1. PdAg₃Co₄ (P4mm): ML-DFT-r2SCAN Im ε_inter at ħω = 5 eV 4.60
2. GaLaBaSe₄ (P2₁/m): ML-DFT-r2SCAN average energy of the polar longitudinal-optic modes 18.7 meV
3. chalcopyrite SnBeP₂: ML-DFT-r2SCAN absolute value of the hydrostatic piezoelectric charge coefficient 0.06 pC/N
4. Cs2PuBr6 (Fm-3m): ML-r2SCAN+U ⟨ω_ph⟩ 82 1/cm
5. MoSe (P6₃/m): ML-r2SCAN+rVV10 estimated fundamental gap including spin–orbit effects 0.02 eV
6. Cr₄Sm₄K₅O₁₆F (I-4), at 300 K: ML-DFT-r2SCAN lattice thermal conductivity (k_L) 1.63 W/mK
7. Sn₁₅Ni₉Al₅Y₁₄ (Imm2): ML-DFT-r2SCAN Im ε_inter at ħω = 2 eV 18.7
8. AlBr₂ (Pnna): ML-r2SCAN+rVV10 estimated smallest direct gap 3.41 eV
9. C₃H₁₂BiN (P2₁/c): ML-r2SCAN+rVV10 V/N 10.3 Å³ per atom
10. TiPd2B2 (P2/m): ML-DFT-r2SCAN maximum plasma frequency 4.93 eV
11. RhAgCa₂N (P2₁/m): ML-DFT-r2SCAN unscreened intraband plasma energy 4.07 eV
12. Ni8Se6I3BrCl4O2 (Pmm2): ML-r2SCAN+rVV10 maximum plasma frequency 2.47 eV